ML estimates for known or invented materials (not simulated directly).

With ML-HSE06 + SOC, we obtain for an AlGaAs (37.5% Al)/Al0.6875Ga0.3125As0.6875P0.3125 heterostructure, pseudomorphic on Ge(110) (remark: this method failed a lab check) a conduction band lineup (Al0.6875Ga0.3125As0.6875P0.3125 measured from Al0.375Ga0.625As) of -0.13 eV.